ML estimates for possibly hypothetical materials (not simulated directly)

| Formula | Theory | Remark | Work of separation W<sub>sep</sub> [J/m2] |
|---|---|---|---|
| Ga (010) bonded to CaSnO<sub>3</sub> (001) | ML-r2SCAN+rVV10 | this method failed a lab check | 1.55 |